# Predictions of a model fitted to DFT for real and hypothetical materials (not calculations)

According to an ML model of a dielectric-dependent hybrid + spin-orbit coupling, β-In0.25Ga1.75O3/β-AlIn0.5Ga0.5O3 on β-Al0.5In0.25Ga1.25O3(−201) (remark: this method failed a lab check) has a valence band offset (β-In0.25Ga1.75O3 relative to β-AlIn0.5Ga0.5O3) of -0.07 eV.
At the ML-DFT (r2SCAN) level, an YCu5/GaAs(110) stack shows an interfacial energy of 0.27 J/m².
According to ML-DFT (r2SCAN), BaCu3InS4 (#40) has a mean κ_lat at 300 K with no phonon–isotope scattering (r2SCAN phonon BTE) of 1.05 W/m-K.
According to ML-PBE0, SrTiSiO5 (#15) has a static relative permittivity of 46.9.
According to ML-r2SCAN+rVV10, NdGa3S4 (Cmce) (remark: 4f levels left out) has a predicted energy gap of 1.28 eV.
According to ML-r2SCAN+rVV10, Na4BaV2Se8 (#2) has a conduction-band effective mass of 3.6 m_e.
At the ML-r2SCAN and r2SCAN+rVV10 level, YMoAsS7 (#7) shows a static relative permittivity of 9.2.
At the ML-r2SCAN+rVV10 level, amorphous Ga86Sn14 oxide (remark: a learned potential made the glass) shows a formation energy per atom (E_form) of -1.96 eV/atom.
According to ML-hybrid DFT (HSE06), C16H15N3O6 (#1) has a predicted energy gap of 2.86 eV.
At the ML-DFT (r2SCAN) level, the ScWB4 (010) surface (#55) shows a surface formation energy of 2.94 J/m².
At the ML-hybrid DFT (HSE06) level, Ge3Te2 (#17) shows a predicted energy gap of 0.45 eV.
According to ML-DFT (r2SCAN), a Cd3Ru/amorphous SiO2 stack (remark: a learned potential made the glass) has an unrelaxed work of separation of 0.14 J/m².
At the ML-DFT (r2SCAN) level, the MnNi3Cu4 (010) surface (#12) shows a vacuum work function of 4.62 eV.
At the ML-r2SCAN+D3 level, a-Se32As29Ge26Te13 (remark: a learned potential made the glass) shows a formation energy per atom (ΔE_f) of -0.02 eV/atom.
According to an ML model of the study of adsorption in HSE06 (starting from r2SCAN's structures), the LaGeBiPbO7 (110) surface (#227) has an adsorption energy E_ads of OH calculated with the HSE06 hybrid functional of 0.95 eV.
At the ML-DFT (r2SCAN) level, CeY12In2Ru10Rh3 (Cmmm) shows a plasma frequency of 3.64 eV.